## TiAl(101) on TaSi2(0001) (C40 structure)
ML-r²SCAN+rVV10 results
interface distance d_int: 2.17 Å

## Cu (111)–Ta2C (0001) interface
ML-r²SCAN+rVV10 results
interface distance d_int: 2.21 Å

## Na (110)–Ca-terminated CaSnO3 (010) interface
ML-r²SCAN+rVV10 results
interface distance d_int: 2.46 Å

## CuZn(110) on CaO(110) (rock salt structure)
ML-r²SCAN+rVV10 results
interface distance d_int: 2.42 Å

## Bi (0001)–MoSi-terminated Mo3Si (001) interface
ML-r²SCAN+rVV10 results
interface distance d_int: 1.96 Å

## Mg (0001)–TaN-terminated Ta2N (−12−11) interface
ML-r²SCAN+rVV10 results
interface distance d_int: 2.28 Å

## Pd (111)–ZrN (001) interface
ML-r²SCAN+rVV10 results
interface distance d_int: 2.35 Å

## Tl (0001)–YAlO3 (001) interface
ML-r²SCAN+rVV10 results
interface distance d_int: 2.48 Å

## K (110)–zinc blende-type BN (110) interface
ML-r²SCAN+rVV10 results
interface distance d_int: 2.85 Å

## La (001)–LiGaO2 (010) interface
ML-r²SCAN+rVV10 results
interface distance d_int: 1.64 Å

## Al (111)–VC (001) interface
ML-r²SCAN+rVV10 results
interface distance d_int: 2.08 Å

## Ag (001)–Li-terminated LiAlO2 (101) interface
ML-r²SCAN+rVV10 results
interface distance d_int: 1.82 Å